Surrogate-model predictions

GeO2 (space group P3121), Cr migration by the interstitial mechanism, α-quartz, charge 0
functional: surrogate r2SCAN meta-GGA
migration barrier: 0.99 eV

4H-SiC (space group P63mc), vacancy-assisted diffusion of substitutional nitrogen on silicon sites, q=-1
functional: estimated r2SCAN meta-GGA
migration barrier: 6.27 eV

Y2O3 (space group Ia-3), W migration by the interstitial mechanism, bixbyite, charge 0
functional: estimated r2SCAN meta-GGA
migration barrier: 1.95 eV

ZnSe, diffusion of interstitial tantalum, q=+1
functional: ML-HSE06 hybrid DFT
migration barrier: 1.25 eV

ZnS (space group F-43m), Ga migration by the interstitial mechanism, zinc-blende, charge +3
functional: estimated r2SCAN meta-GGA
migration barrier: 1.32 eV

InP, diffusion of interstitial chromium, q=+3
functional: ML-predicted r2SCAN meta-GGA
migration barrier: 1.46 eV

bixbyite Sc2O3 (space group Ia-3), vacancy-assisted diffusion of substitutional nickel on scandium sites, q=-2
functional: surrogate HSE06 hybrid DFT
migration barrier: 2.31 eV

BeO (space group P63mc), N migration by the interstitial mechanism, wurtzite, charge 0
functional: ML-HSE06 hybrid DFT
migration barrier: 1.81 eV

zinc-blende BAs (space group F-43m), diffusion of interstitial vanadium, q=+2
functional: ML-r2SCAN meta-GGA
migration barrier: 2.81 eV

tetragonal ZrO2 (space group P42/nmc), vacancy-assisted diffusion of substitutional germanium on zirconium sites, q=-4
functional: ML-HSE06 hybrid DFT
migration barrier: 2.79 eV

bcc Ta (space group Im-3m), vacancy-assisted diffusion of substitutional indium on tantalum sites
functional: surrogate r2SCAN meta-GGA
migration barrier: 0.97 eV

GaP, diffusion of interstitial silicon, q=+1
functional: estimated r2SCAN meta-GGA
migration barrier: 1.05 eV